Machine-learning estimates (not first-principles results):

an ML model of the study of adsorption in HSE06 (starting from r²SCAN's structures) gives a (101)-oriented surface of PdSnS2 [#31] an adsorption energy of H2O by HSE06 of -0.44 eV. ML-r²SCAN with HSE06 band edges predicts that LaIr2 deposited on AlN(10-10) (remark: this method failed a lab check) has an electron barrier of 3.21 eV. ML-r²SCAN+rVV10 gives Hf2Hg2Bi2PtRh3 [#5] a shear modulus of 32.7 GPa. ML-DFT (r2SCAN) predicts that a neutral Lu vacancy (VLu) in Lu3Pt4Si4 [#109] (Lu-rich) has a defect formation energy of 3.98 eV.